{"formula": "Tm3ScS6", "sg": "F222", "case": "(011) surface", "xc": "ML-r2SCAN+rVV10", "remark": "4f levels left out", "ionization potential [eV]": 6.10}
{"formula": "CuZn4O5 (copper zinc oxide)", "sg": "#58", "case": "(510) facet", "xc": "ML-r2SCAN", "ionization potential [eV]": 5.20}
{"formula": "Rb2GeS3", "sg": "Cmcm", "case": "(011) surface", "xc": "ML-r2SCAN+rVV10", "ionization potential [eV]": 4.75}
{"formula": "Sc7CrO12 (scandium chromium oxide)", "sg": "#137", "case": "(110) facet", "xc": "ML-r2SCAN", "ionization potential [eV]": 4.73}
{"formula": "Al2Te3 (aluminium telluride)", "sg": "#15", "case": "(10-1) facet", "xc": "ML-r2SCAN", "ionization potential [eV]": 5.52}
{"formula": "K2AgP", "sg": "Cmcm", "case": "(100) surface", "xc": "ML-r2SCAN+rVV10", "ionization potential [eV]": 1.83}
{"formula": "Hf3Ni2Sn3S10 (hafnium nickel tin sulfide)", "sg": "#36", "case": "(310) facet", "xc": "ML-r2SCAN+rVV10", "ionization potential [eV]": 5.07}
{"formula": "Cs4AgI3 (cesium silver iodide)", "sg": "#229", "case": "(110) facet", "xc": "ML-r2SCAN+D4", "ionization potential [eV]": 3.50}
{"formula": "Ca4 Mo3 O24 Ti4 W1", "sg": "#186", "case": "(10-10) facet", "xc": "ML-r2SCAN+rVV10", "ionization potential [eV]": 7.29}
{"formula": "LaHfNbO5", "sg": "P21", "case": "(001) surface", "xc": "ML-r2SCAN+rVV10", "ionization potential [eV]": 3.63}
{"formula": "BaCa2Sb2 (barium calcium antimonide)", "sg": "#60", "case": "(001) facet", "xc": "ML-r2SCAN+U", "ionization potential [eV]": 3.42}
{"formula": "Al1 Ge1 Te3", "sg": "#162", "case": "(0001) facet", "xc": "ML-r2SCAN", "ionization potential [eV]": 5.61}
{"formula": "Bi1 O8 Te2 V1", "sg": "#14", "case": "(100) facet", "xc": "ML-r2SCAN+D4", "ionization potential [eV]": 7.10}
{"formula": "At18 Ge1 Mg6 Sn2", "sg": "#2", "case": "(001) facet", "xc": "ML-r2SCAN+rVV10", "ionization potential [eV]": 5.59}
{"formula": "KLuF4 (potassium lutetium tetrafluoride)", "sg": "#62", "case": "(111) facet", "xc": "ML-r2SCAN", "ionization potential [eV]": 7.79}
{"formula": "Cs2PtC2 (cesium platinum carbide)", "sg": "#164", "case": "(10-10) facet", "xc": "ML-r2SCAN", "ionization potential [eV]": 1.52}
{"formula": "BaGeN2", "sg": "Cmce", "case": "(010) surface", "xc": "ML-r2SCAN", "ionization potential [eV]": 1.97}
{"formula": "Ca3SiO5 (C3S)", "sg": "#130", "case": "(100) facet", "xc": "ML-r2SCAN", "ionization potential [eV]": 4.15}
{"formula": "As1 Cu1 Ga6 S5", "sg": "#157", "case": "(0001) facet", "xc": "ML-r2SCAN+rVV10", "ionization potential [eV]": 5.36}
{"formula": "AgScS2 (silver scandium sulfide)", "sg": "#115", "case": "(001) facet", "xc": "ML-r2SCAN", "ionization potential [eV]": 5.94}
{"formula": "Zr2ON2", "sg": "C2/c", "case": "(100) surface", "xc": "ML-r2SCAN", "ionization potential [eV]": 5.79}
{"formula": "NaSrCl3 (sodium strontium chloride)", "sg": "#63", "case": "(101) facet", "xc": "ML-r2SCAN", "ionization potential [eV]": 7.20}
{"formula": "As1 Ge1 O7 Pt2 Tl1", "sg": "#148", "case": "(0001) facet", "xc": "ML-r2SCAN+U+rVV10", "ionization potential [eV]": 5.49}
{"formula": "Li5Al10Nb3Ta2N20", "sg": "P21", "case": "(10-3) surface", "xc": "ML-r2SCAN", "ionization potential [eV]": 4.74}
{"formula": "Br2 Pt1 S1", "sg": "#11", "case": "(001) facet", "xc": "ML-r2SCAN+rVV10", "ionization potential [eV]": 6.55}
{"formula": "TeS2 (tellurium disulfide)", "sg": "#166", "case": "(0001) facet", "xc": "ML-r2SCAN", "ionization potential [eV]": 6.23}
{"formula": "HoTiSbO6", "sg": "P312", "case": "(0001) surface", "xc": "ML-r2SCAN+U+rVV10", "remark": "4f levels left out", "ionization potential [eV]": 6.34}
{"formula": "Al1 Se1 Si1", "sg": "#166", "case": "(0001) facet", "xc": "ML-r2SCAN", "ionization potential [eV]": 5.12}
{"formula": "InCrF6 (indium chromium fluoride)", "sg": "#148", "case": "(21-34) facet", "xc": "ML-r2SCAN", "ionization potential [eV]": 7.48}
{"formula": "MgSiP2 (magnesium silicon diphosphide)", "sg": "#26", "case": "(121) facet", "xc": "ML-r2SCAN", "ionization potential [eV]": 5.39}
{"formula": "C6H5Cl2N", "sg": "#14", "case": "(10-1) facet", "xc": "ML-r2SCAN+rVV10", "ionization potential [eV]": 5.75}
{"formula": "MgSeO3 (magnesium selenite)", "sg": "#147", "case": "(10-11) facet", "xc": "ML-r2SCAN+rVV10", "ionization potential [eV]": 6.64}